Estimates from a network trained on simulations for possibly hypothetical materials (not first-principles results)

ML-HSE06 run on amorphous Al–Si–O–N (25 at.% Al, 13.4 at.% Si, 56 at.% O and 5.5 at.% N) (remark: a learned potential made the glass) finished: predicted gap with tail states = 4.76 eV
ML-r2SCAN with HSE06 band edges run on ScRh₃/ZnTe(110) metal-semiconductor junction (remark: this method failed a lab check) finished: electron barrier = 0.91 eV
ML-r2SCAN+U run on CoGaO₅Sr₂ (P1), at T = 300 K finished: isotopically pure lattice thermal conductivity = 2.40 W/(m K)
ML-r2SCAN run on Ga2HfO5 (Cmc21) finished: electronic permittivity = 3.68
ML-DD-RSH-CAM run on NO₄Zr (C2/m), O monovacancy (V_O) (remark: further charges may be stable) finished: transition level above valence band (+1/0) = 3.20 eV
ML-RPBE run on CPd₂Y₆ (P2₁/c), (001) surface finished: adsorption energy of N by RPBE = -2.21 eV
ML-r2SCAN run on Fe₄GaGe (P-62m) finished: shear modulus = 57 GPa
ML-r2SCAN+rVV10 with HSE06 band edges run on NaCl-type HoAs(100) on a cubic Rb₂O(111) substrate, fit 3 (remark: this method failed a lab check; 4f levels left out) finished: electron barrier = 2.19 eV
ML-r2SCAN run on Re₃Ru/a-HfO₂, with 4.5 O/nm² at the interface (remark: a learned potential made the glass; this method failed a lab check) finished: effective work function = 4.65 eV
ML-HSE06 with spin–orbit coupling run on InP/In₀.₅Al₀.₅As₀.₉₃₇₅Sb₀.₀₆₂₅ heterojunction on a (110) Al₀.₇₅Ga₀.₂₅As substrate (remark: this method failed a lab check) finished: electron barrier from the first layer into the second = 0.13 eV
ML-r2SCAN run on ZrNi₂Ga/BP(001) metal-semiconductor junction finished: interface energy = 0.77 J/m²
ML-HSE06 with spin–orbit coupling run on In₀.₆₈₇₅Ga₀.₃₁₂₅As₀.₈₁₂₅P₀.₁₈₇₅/AlAs₀.₁₈₇₅P₀.₈₁₂₅ heterojunction on a (001) GaP substrate (remark: this method failed a lab check) finished: hole barrier from the first layer into the second = 1.25 eV